A fitted model's guesses for materials that may not exist (not first-principles results)

* FeO2H (space group R3m), at 300 K: ML-r2SCAN isotope-pure lattice thermal conductivity (LTC) 20.9 W/m·K
* SrBaGeSe4 (space group P21/m), at 300 K: ML-r2SCAN+rVV10 isotope-pure lattice thermal conductivity (LTC) 0.53 W/m·K